| crystal | symmetry | system | functional | remark | (0/−) charge transition level below the CBM [eV] |
|---|---|---|---|---|---|
| AgAlTe2 | I-42d | Te antisite on the Al site (Te_Al) | ML-r2SCAN+rVV10 with HSE06 band edges | further charges may be stable | 1.17 |